## S$_2$Te (P2$_1$)
ML-r²SCAN+rVV10 results
m*$_{DOS}$ (electrons): 1.53 mₑ

## CaGeRh$_6$Sb$_3$ (P$\bar{6}$m2)
ML-DFT-r2SCAN results
density ρ: 9.6 g/cc

## KP$_2$Rb (P2)
ML-r²SCAN and r²SCAN+rVV10 results
electronic contribution to the polarizability: 17.0 Å³ per formula unit

## Br$_2$H$_6$HgP$_8$Se$_4$ (P2$_1$/c)
ML-r²SCAN+rVV10 results
longitudinal sound velocity: 2.55 km s⁻¹